Estimated by a model fitted to DFT

| Formula | Space group | System | Theory | Result |
|---|---|---|---|---|
| alpha-alumina | R-3c, #167 | complex of Ca incorporated on the Al sublattice and S incorporated on the O sublattice (Ca_Al–S_O) | ML-predicted hybrid DFT (HSE06) | complex binding energy (positive means attraction) for p-type limit, EF = Ev 2.73 eV |
| wurtzite gallium nitride | P6_3mc, #186 | complex of Si incorporated on the Ga sublattice and interstitial C (Si_Ga–C_i) | ML-predicted hybrid DFT (HSE06) | complex binding energy (positive means attraction) for neutral defects 1.28 eV |
| β-silicon carbide | - | complex of Mo incorporated on the Si sublattice and P incorporated on the C sublattice (Mo_Si–P_C) | ML-hybrid DFT (HSE06) | complex binding energy (positive means attraction) for EF = Ev + Eg/2 0.08 eV |
| rutile SnO2 | P42/mnm | Ta on Sn's site next to interstitial Ni | surrogate hybrid DFT (HSE06) | complex binding energy (positive means attraction) for (Ta_Sn-Ni_i)^+2 formed from Ta_Sn^+1 + Ni_i^+1 -0.36 eV |